Surrogate-model predictions

surrogate r2SCAN+rVV10 predicts that Ag2SO4 (011) (Fddd)/ZnSe (110) (F-43m) has a W_sep of 0.95 J/m². surrogate r2SCAN+rVV10 gives NiAl (110)/Mg-terminated aluminium diboride-structured MgB2 (0001) (remark: this method has passed no lab check, and failed one on pairs that react) a W_sep of 2.56 J/m². surrogate r2SCAN+rVV10 predicts that CoGa3 (100) (P42/mnm)/SnF3 (100) (Fm-3m) (remark: this method failed a lab check: work of separation) has a W_sep of 0.75 J/m². surrogate r2SCAN+rVV10 gives Ti2AlC (0001) (P63/mmc)/Sr2Ru3O10 (10-1) (C2/m) a W_sep of 6.68 J/m².